Properties predicted by machine learning for materials that may not exist (not first-principles results)

We ran ML-r2SCAN with HSE06 band edges on YGa2 on H-terminated diamond(001) (remark: this method failed a lab check) and found that its electron injection barrier is 4.1 eV. We ran ML-r2SCAN with HSE06 band edges on the ScPd/Si(001) metal-semiconductor junction, with Bi segregation (remark: this method failed a lab check) and found that its electron injection barrier is 0.2 eV. When NbAu2 on SiGe(110) is calculated with ML-r2SCAN with HSE06 band edges (remark: this method failed a lab check), the electron injection barrier is 0.7 eV. When the TiIr/Ga2AsSb(110) metal-semiconductor junction is calculated with ML-r2SCAN with HSE06 band edges (remark: this method failed a lab check), the electron injection barrier is 0.0 eV. When the HfPt3/β-Ga2O3(100) metal-semiconductor junction is calculated with ML-r2SCAN with HSE06 band edges (remark: this method failed a lab check), the electron injection barrier is 0.6 eV. When the Cr3Ge/c-BN(001) metal-semiconductor junction is calculated with ML-r2SCAN with HSE06 band edges (remark: this method failed a lab check), the electron injection barrier is 3.3 eV. When the YSn3/O-terminated diamond(001) metal-semiconductor junction is calculated with ML-r2SCAN with HSE06 band edges (remark: this method failed a lab check), the electron injection barrier is 4.0 eV. We ran ML-r2SCAN with HSE06 band edges on the ErZn12/GaN(000-1) metal-semiconductor junction (remark: this method failed a lab check; 4f levels left out) and found that its electron injection barrier is 1.3 eV. When the Mg2La/diamond(001) metal-semiconductor junction is calculated with ML-r2SCAN with HSE06 band edges (remark: this method failed a lab check), the electron injection barrier is 4.4 eV. We ran ML-r2SCAN with HSE06 band edges on the SrSi/diamond(001) metal-semiconductor junction (remark: this method failed a lab check) and found that its electron injection barrier is 4.1 eV. We ran ML-r2SCAN with HSE06 band edges on MgIr2 on InGaAs2(001) (remark: this method failed a lab check) and found that its electron injection barrier is -0.1 eV. We ran ML-r2SCAN with HSE06 band edges on CoGa3 on β-Ga2O3(100) (remark: this method failed a lab check) and found that its electron injection barrier is 0.5 eV. When the ReSi/6H-SiC(0001) metal-semiconductor junction is calculated with ML-r2SCAN with HSE06 band edges (remark: this method failed a lab check), the electron injection barrier is 1.0 eV. We ran ML-r2SCAN with HSE06 band edges on Sc5Si3 on GaN(10-10) (remark: this method failed a lab check) and found that its electron injection barrier is 0.7 eV. We ran ML-r2SCAN with HSE06 band edges on the Gd5Si3/c-BN(001) metal-semiconductor junction (remark: this method failed a lab check; 4f levels left out) and found that its electron injection barrier is 3.3 eV. When the TiGa3/4H-SiC(0001) metal-semiconductor junction is calculated with ML-r2SCAN with HSE06 band edges (remark: this method failed a lab check), the electron injection barrier is 1.2 eV. We ran ML-r2SCAN with HSE06 band edges on the Ni2P/Si(001) metal-semiconductor junction (remark: this method failed a lab check) and found that its electron injection barrier is 0.6 eV. When the Ti5Sn3/GaAs(110) metal-semiconductor junction is calculated with ML-r2SCAN with HSE06 band edges (remark: this method failed a lab check), the electron injection barrier is 0.5 eV. We ran ML-r2SCAN with HSE06 band edges on the IrGa/diamond(001) metal-semiconductor junction (remark: this method failed a lab check) and found that its electron injection barrier is 4.7 eV. When the Tl/6H-SiC(000-1) metal-semiconductor junction is calculated with ML-r2SCAN with HSE06 band edges (remark: this method failed a lab check), the electron injection barrier is 2.1 eV. When the LaCu2/β-Ga2O3(100) metal-semiconductor junction is calculated with ML-r2SCAN with HSE06 band edges (remark: this method failed a lab check), the electron injection barrier is 0.1 eV. When the RuO2/SiGe(110) metal-semiconductor junction is calculated with ML-r2SCAN with HSE06 band edges (remark: this method failed a lab check), the electron injection barrier is 0.6 eV. When the Zr2Pd/Ge(110) metal-semiconductor junction is calculated with ML-r2SCAN with HSE06 band edges (remark: this method failed a lab check), the electron injection barrier is 0.5 eV. We ran ML-r2SCAN with HSE06 band edges on Ca on β-Ga2O3(001) (remark: this method failed a lab check) and found that its electron injection barrier is -0.1 eV.